# Approximate values from a learned model for materials that may not exist

| crystal | space group | theory | remark | highest optical phonon frequency at Γ [cm-1] |
|---|---|---|---|---|
| monoclinic Cu₅F₁₄Sr₂ | C2/c, monoclinic | ML-r²SCAN | without LO-TO splitting | 534 |
| monoclinic CoMg₂O₈V₃ | C2, monoclinic | ML-r2SCAN+U | without LO-TO splitting | 669 |
| orthorhombic CaCrN₄Zn₂ | Pmn2₁, orthorhombic | ML-r²SCAN | without LO-TO splitting | 860 |
| monoclinic O₉W₂Zn₃ | P2₁, monoclinic | ML-r²SCAN | without LO-TO splitting | 985 |
| monoclinic MgMnNd₄O₁₁Ru | C2/c, monoclinic | ML-r2SCAN+U | without LO-TO splitting | 707 |
| orthorhombic ordered Cs₀.₈Rb₀.₂Au | Cmcm, orthorhombic | ML-r²SCAN | without LO-TO splitting | 134 |
| monoclinic Bi₄CaCdTe₁₂Zn₄ | P2₁, monoclinic | ML-r2SCAN+rVV10 | without LO-TO splitting | 204 |
| tetragonal Ni₅TiZn₄ | P4/mmm, tetragonal | ML-r²SCAN | without LO-TO splitting | 294 |
| trigonal ordered Ba₀.₂₅Sr₀.₇₅H₂O₂ | P3̄m1, trigonal | ML-r2SCAN+rVV10 | without LO-TO splitting | 3775 |
| C3H6N2O | I41/a | ML-r²SCAN | without LO-TO splitting | 3330 |
| cubic Na₃Nd₃S₁₂W₂ | Ia3̄d, cubic | ML-r²SCAN | without LO-TO splitting | 393 |
| rhombohedral CH₅BN₂S | R3m, rhombohedral | ML-r²SCAN | without LO-TO splitting | 3580 |